| Formula | Method | Remark | Work per unit area to separate the interface into two free surfaces [J/m2] |
|---|---|---|---|
| Pm-3m YPt3(111)/Pm-3m NdCa(111) | ML-r2SCAN+rVV10 | this method failed a lab check | 2.96 |